Values estimated by a neural network for materials that may not exist (not first-principles results).

We ran ML-r²SCAN on SrCa3Ti2O8 (P-1) and found that its E_f is -3.32 eV per atom.